# Neural-network predictions for possibly hypothetical materials (not simulated directly)

With ML-r²SCAN+U, we obtain for the gallium protactinium oxide Ga<sub>3</sub>PaO<sub>4</sub> (space group No. 139) an electron effective mass m* of 0.84 m_e.
With ML-r²SCAN with HSE06 band edges, we obtain for a F<sub>S</sub> center in ordered AgAlSe<sub>0.5</sub>S<sub>1.5</sub> (space group No. 5) (at the chemical potential limit most favorable to the defect) (remark: further charges may be stable) an E<sub>form</sub> (E<sub>F</sub> at midgap) of 1.55 eV.